Machine-learning estimates, not calculations

Task: estimate the ML-estimated HSE06 result for the Hf_C-V_C complex in 4H-SiC.
Answer: energy gain upon Hf_C(0) + v_C(-2) → Hf_C–v_C(-2) 2.56 eV

Q: What does estimated HSE06 give for a complex of Hf substituting for Mg and interstitial Cu in rock-salt MgO (remark: shallow levels aren't counted)?
A: The transition level above valence band (+3/+1) is 4.6 eV.

Task: estimate the surrogate HSE06 result for the Y_B substitutional defect as a nearest neighbour of In substituting for B in bulk hexagonal BN (remark: shallow levels aren't counted).
Answer: transition level above valence band (0/-1) 4.76 eV

Q: What does ML-HSE06 give for substitutional Ta on the Ga site and S occupying one As site side by side in zinc-blende GaAs?
A: The association energy for S_As(+1) + Ta_Ga(0) + e⁻ → S_As–Ta_Ga(0) is 0.38 eV.

Q: What does surrogate HSE06 give for one Sc atom in place of a host Hf atom paired with the Mn-on-Zr substitution at nearest-neighbour distance in Hf0.5Zr0.5O2 in hafnia's polar orthorhombic form, with Hf and Zr in alternate (001) planes?
A: The binding energy with pair and constituents neutral is 0.64 eV.

Q: What does ML-r2SCAN give for interstitially diffusing He carrying total charge 0 in AlAs (space group F-43m) (zinc-blende)?
A: The diffusion barrier is 0.99 eV.

Q: What does estimated HSE06 give for the H_i defect paired with a single Cl interstitial at nearest-neighbour distance in hafnon, HfSiO4 (remark: shallow levels aren't counted)?
A: The +3/+2 charge-state transition energy above the VBM is 0.04 eV.

Task: estimate the ML-estimated HSE06 result for the Cl_O-Zn_In complex in bixbyite In2O3 (space group Ia-3).
Answer: binding energy, neutral complex from neutral partners 2.89 eV

Task: estimate the estimated HSE06 result for tellurium replacing a germanium atom beside a nitrogen atom occupying a germanium site in diamond-cubic Ge.
Answer: binding energy of the +1 complex 1.77 eV

Q: What does surrogate HSE give for a substitutional vanadium dopant next to a substitutional In dopant in diamond cubic elemental silicon?
A: The binding energy of the complex (isolated defects minus complex) for p-type limit, E_F = E_v is 0.89 eV.

Q: What does surrogate HSE06 give for S_O–V_O pair in the 0 charge state in rhombohedral LiTaO3?
A: The diffusion barrier is 3.53 eV.

Q: What does ML-predicted HSE06 give for B on C's site next to Ru on C's site in diamond (C)?
A: The binding energy (attraction positive) for B_C(-1) + Ru_C(+2) → B_C–Ru_C(+1) is 2.9 eV.